R-3m CuCrO2(1-102) deposited on 4H SiC(11-20)
functional: ML-r2SCAN+rVV10 with HSE06 band edges
valence offset (film less substrate): -0.34 eV

P-3m1 Hf2N2S(01-11) on Fd-3m Si(110)
functional: ML-r2SCAN+rVV10 with HSE06 band edges
valence offset (film less substrate): -0.90 eV

Pn-3m SiC2N4(100) deposited on I-4 ZnIn2Se4(100)
functional: ML-r2SCAN+rVV10 with HSE06 band edges
valence offset (film less substrate): -1.20 eV

P3121 GaPO4(0001) deposited on Fddd RuAl2(001)
functional: ML-r2SCAN+rVV10 with HSE06 band edges
valence offset (film less substrate): -4.99 eV